Surrogate-model predictions

- monoclinic HfO2 [P21/c], Ca substituting for Hf next to the Te_O substitutional defect: ML-estimated HSE06 complex binding energy for total charge +2 2.99 eV
- wurtzite GaN, nearest-neighbor pair of interstitial nickel and a vacancy on the nitrogen site: ML-estimated HSE06 complex binding energy, v_N(+1) + Ni_i(+2) → v_N–Ni_i(+3) -0.3 eV